Estimated by a model fitted to DFT

Zn(0001) on YSi(111) (CrB structure)
functional: ML-predicted r2SCAN+rVV10
remark: this method has passed no lab check, and failed one on pairs that react
work of separation: 1.6 J/m²

Im3̄m Cs(100) on Fm3̄m ThN(111)
functional: ML-predicted r2SCAN+rVV10
work of separation: 0.9 J/m²

Pm-3m TiIr3(100) on Pm-3m TbZn(100)
functional: ML-predicted r2SCAN+rVV10
work of separation: 4.8 J/m²

Pbcn CaB2O4(001) on F-43m InAs(110)
functional: ML-predicted r2SCAN+rVV10
work of separation: 0.4 J/m²

Fd3̄m HfMo₂(100) on Pnma BiCuS₂(001)
functional: ML-predicted r2SCAN+rVV10
remark: this method failed a lab check: work of separation
work of separation: 3.6 J/m²

Pm-3m PdCu3(100) on I4/mmm SnF4(001)
functional: ML-predicted r2SCAN+rVV10
remark: this method failed a lab check: work of separation
work of separation: 0.5 J/m²

Pnnm OsSb₂(101) on P6₃/mmc MoSe₂(0001)
functional: ML-predicted r2SCAN+rVV10
work of separation: 0.4 J/m²

VB(101)–K(110) interface
functional: ML-predicted r2SCAN+rVV10
remark: this method has passed no lab check, and failed one on pairs that react
work of separation: 1.2 J/m²

Pm3̄m LaSn₃(100) on P6₃/mmc NiSb(0001)
functional: ML-predicted r2SCAN+rVV10
work of separation: 2.7 J/m²

Fd3̄m La₂Zr₂O₇(110) on Cmc2₁ K₂Se₃(100)
functional: ML-predicted r2SCAN+rVV10
work of separation: 0.5 J/m²

R3c BiAlO₃(112̄0) on I4̄2d ZnGeP₂(110)
functional: ML-predicted r2SCAN+rVV10
work of separation: 1.6 J/m²

P21/c La2Si2O7(001) on I41/amd YVO4(110)
functional: ML-predicted r2SCAN+rVV10
work of separation: 1 J/m²

Pm3̄m Ti₃AlC(100) on P6̄2m TaN(101̄0)
functional: ML-predicted r2SCAN+rVV10
work of separation: 4 J/m²

Fm3̄m MgO(100) on R3̄m NiCl₂(0001)
functional: ML-predicted r2SCAN+rVV10
work of separation: 0.4 J/m²

P63/mmc Sm(0001) on P4/ncc Sr3SiO5(101)
functional: ML-predicted r2SCAN+rVV10
remark: this method failed a lab check: work of separation
work of separation: 1.7 J/m²

P3̄m1 Ho₂O₂Se(011̄1) on R3̄ CaPtF₆(123̄2)
functional: ML-predicted r2SCAN+rVV10
work of separation: 0.9 J/m²

Im3̄m W(100) on P4/mmm BaNb₇O₉(001)
functional: ML-predicted r2SCAN+rVV10
work of separation: 2.5 J/m²

Pbcn V₂C(111) on Fm3̄m LaSb(100)
functional: ML-predicted r2SCAN+rVV10
work of separation: 2.1 J/m²

Fm3̄m Ag(100) on I4/mcm Ta₂Ni(101)
functional: ML-predicted r2SCAN+rVV10
work of separation: 3.1 J/m²

Pm3̄m RuAl(110) on Fm3̄m Co₂FeAl(110)
functional: ML-predicted r2SCAN+rVV10
work of separation: 4.2 J/m²

R3̄ La₄Ti₃O₁₂(0001) on Fd3̄m CoAl₂O₄(111)
functional: ML-predicted r2SCAN+rVV10
work of separation: 1.3 J/m²

Fd3̄m LaRu₂(100) on R3̄m KLaO₂(101̄4)
functional: ML-predicted r2SCAN+rVV10
remark: this method failed a lab check: work of separation
work of separation: 1.6 J/m²

C2/c LaNbO₄(110) on Pnma MoO₃(100)
functional: ML-predicted r2SCAN+rVV10
work of separation: 0.4 J/m²

Fm3̄m SnTe(111) on P6₃/mmc MoSe₂(0001)
functional: ML-predicted r2SCAN+rVV10
work of separation: 0.3 J/m²

P213 PdGa(100) on I-42d CuPN2(110)
functional: ML-predicted r2SCAN+rVV10
remark: this method failed a lab check: work of separation
work of separation: 1.7 J/m²

Imma BaAg₂(011) on Fm3̄m TaN(100)
functional: ML-predicted r2SCAN+rVV10
work of separation: 1 J/m²

Fm3̄m Ir(111) on Pm3̄m TmTl(111)
functional: ML-predicted r2SCAN+rVV10
work of separation: 3.6 J/m²

Pm-3m RuAl(111) on Pnnm Zr2Se(010)
functional: ML-predicted r2SCAN+rVV10
work of separation: 4.3 J/m²

Fd3̄m Si(111) on P3̄m1 BaMg₂As₂(0001)
functional: ML-predicted r2SCAN+rVV10
work of separation: 1.4 J/m²

I-42d AgAlSe2(101) on Pnnm RuSb2(110)
functional: ML-predicted r2SCAN+rVV10
work of separation: 0.6 J/m²

I4/mmm Mn₂Au(110) on Fm3̄m Pb(100)
functional: ML-predicted r2SCAN+rVV10
work of separation: 1.5 J/m²

P42/mnm SnO2(100) on R-3m AgScO2(01-12)
functional: ML-predicted r2SCAN+rVV10
work of separation: 1.3 J/m²